Machine-learning estimates for known or invented materials:

We ran ML-r2SCAN on a learned potential's paths on Zn migration by the interstitial mechanism in La8Zn2Al in C2/m (path: the easiest) and found that its migration barrier E<sub>m</sub> is 0.38 eV. We ran ML-HSE on selenium on the nitrogen site in CaH<sub>4</sub>C<sub>5</sub>Se<sub>2</sub>N<sub>4</sub> in C2/c, #15 (remark: further charges may be stable) and found that its ε(0/-) − E<sub>v</sub> is 2.58 eV. When iridium replacing cadmium in K<sub>2</sub>CdCl<sub>4</sub> in I4/mmm, #139 (in the growth that favours it most) is calculated with ML-r2SCAN+rVV10 with HSE06 band edges (remark: further charges may be stable), the formation energy with the Fermi level at midgap is 0.68 eV. When Ca<sub>3</sub>NiON<sub>2</sub> in P4/mmm, #123 is calculated with ML-r²SCAN, the hole eff. mass is 1.63 mₑ. When an In<sub>0.5625</sub>Al<sub>0.0625</sub>Ga<sub>0.375</sub>As/Ga<sub>0.6875</sub>In<sub>0.3125</sub>As heterostructure on AlSb(001) is calculated with ML-HSE06 + SOC (remark: this method failed a lab check), the valence band offset of In<sub>0.5625</sub>Al<sub>0.0625</sub>Ga<sub>0.375</sub>As with respect to In<sub>0.3125</sub>Ga<sub>0.6875</sub>As is -0.13 eV. We ran ML-r2SCAN+rVV10 with HSE06 band edges on cubic Te (100) with a Bi<sub>2</sub>GeO<sub>5</sub> (110) overlayer, fit 2 and found that its valence band offset of Bi<sub>2</sub>GeO<sub>5</sub> with respect to Te is -2.06 eV. We ran ML-r2SCAN+rVV10 on Ag (111)/Pt<sub>2</sub>Si (100) (remark: this method failed a lab check) and found that its interface separation energy is 2.45 J m-2. When β-Al0.75In0.25GaO3/β-Al0.5Ga1.5O3 on β-In0.5Ga1.5O3(001) is calculated with an ML model of a dielectric-dependent hybrid + SOC (remark: this method failed a lab check), the conduction band offset of β-Al<sub>0.5</sub>Ga<sub>1.5</sub>O<sub>3</sub> with respect to β-Al<sub>0.75</sub>In<sub>0.25</sub>GaO<sub>3</sub> is -0.13 eV.